Learned estimates of DFT results for real and hypothetical materials.

[ML-r²SCAN with HSE06 band edges] TiO2 (space group Pbcn), Cr on Ti's site (remark: further charges may be stable): acceptor ionization energy (0/-) = 1.89 eV
[ML-r²SCAN+D3] a-GaSbSeS (atomic ratio Ga:Sb:Se:S = 23:11:11:55) (remark: a learned potential made the glass): energy of formation = -0.43 eV per atom
[ML-r²SCAN+rVV10] Sc2TeSe (space group Pm): modulus of elasticity in shear = 44.5 GPa
[ML-r²SCAN with HSE06's shift] a-Te–Si–Sc–O–N (19.7 at.% Te, 12.3 at.% Si, 3.2 at.% Sc, 56.3 at.% O and 8.4 at.% N) (remark: a learned potential made the glass; this method failed a lab check): estimated E_Tauc = 3.50 eV
[ML-RPBE] TiNi4Zn8 (space group I4/mmm), (100) surface: hydrogen adsorption energy calculated with the RPBE functional = -0.36 eV
[ML-r²SCAN] cubic Co2InTi (space group Fm-3m): direction-averaged coefficient of linear thermal expansion (CLTE) at 300 K = 10.6 10⁻⁶/K
[ML-r²SCAN with HSE06 band edges] triclinic Hf7O16Ti (space group P1), vacancy on the Ti sublattice (V_Ti) (remark: further charges may be stable): (+/0) level relative to the valence band maximum = 1.02 eV
[ML-r²SCAN+rVV10 with HSE06 band edges] P-62m SrP(10-10) on Pnma YScO3(001): valence-band offset (SrP minus YScO3) = 2.93 eV
[ML-r²SCAN] Nb3Lu in contact with zirconia, interfacial oxygen 4.5 nm⁻² (remark: a learned potential made the glass; this method failed a lab check): effective work function = 3.61 eV
[an ML model of the study of a defect (r²SCAN, against HSE06's band edges)] MgB7 (space group Imma), interstitial H (remark: further charges may be stable): energy of formation of the defect with the Fermi energy at the gap centre, in the growth limit that favours it = 1.02 eV
[ML-r²SCAN+rVV10] monoclinic Co3Ge2U(11-3) surface (space group C2/m): surface energy per unit area = 1.87 J/m²
[ML-r²SCAN] a-Ge28.5Al5.8O65.7 (remark: a learned potential made the glass): estimated electronic gap counting tail states = 3.66 eV